Surrogate-model predictions:

With ML-r²SCAN+rVV10, we obtain for HgGaSe2 in Cm (remark: without LO-TO splitting) a highest zone-center phonon frequency of 272 cm-1.

Calculations on Eu2GeB2O8 in Pbcn with ML-r²SCAN+U (remark: without LO-TO splitting) yield a highest zone-center phonon frequency of 1140 cm-1.

With ML-r²SCAN, we obtain for CuGaSnS4 in Imma (remark: without LO-TO splitting) a highest zone-center phonon frequency of 368 cm-1.

With ML-r²SCAN+rVV10, we obtain for K4SnGePd2Se8 in I4/mcm (remark: without LO-TO splitting) a highest zone-center phonon frequency of 303 cm-1.

With ML-r²SCAN, we obtain for NaRhO2 in R-3m (remark: without LO-TO splitting) a highest zone-center phonon frequency of 541 cm-1.

With ML-r²SCAN, we obtain for Sn2SbTe2 in R3m (remark: without LO-TO splitting) a highest zone-center phonon frequency of 146 cm-1.

With ML-r²SCAN+U, we obtain for Ca3MnO4 in Pmmm (remark: without LO-TO splitting) a highest zone-center phonon frequency of 484 cm-1.

With ML-r²SCANh, we obtain for Sr7Zr3Au2N8 in Cm (remark: without LO-TO splitting) a highest zone-center phonon frequency of 709 cm-1.

With ML-r²SCANh, we obtain for barium orthostannate in Pnma (remark: without LO-TO splitting) a highest zone-center phonon frequency of 721 cm-1.

With ML-r²SCAN, we obtain for Ag3Se5P6 in I-43m (remark: without LO-TO splitting) a highest zone-center phonon frequency of 459 cm-1.

With ML-r²SCAN, we obtain for lithium hexafluoroaurate in R-3 (remark: without LO-TO splitting) a highest zone-center phonon frequency of 623 cm-1.

Calculations on aluminum oxyhydroxide in Pnma with ML-r²SCAN (remark: without LO-TO splitting) yield a highest zone-center phonon frequency of 3099 cm-1.

With ML-r²SCAN, we obtain for Ta25As9 in P-3 (remark: without LO-TO splitting) a highest zone-center phonon frequency of 273 cm-1.

Calculations on Li12MnO7 in P21 with ML-r²SCAN (remark: without LO-TO splitting) yield a highest zone-center phonon frequency of 689 cm-1.

With ML-r²SCAN+U, we obtain for Co2CuPdF7 in Pc (remark: without LO-TO splitting) a highest zone-center phonon frequency of 504 cm-1.

Calculations on Ba3Fe4Cu3Si6 in P21/c with ML-r²SCAN (remark: without LO-TO splitting) yield a highest zone-center phonon frequency of 387 cm-1.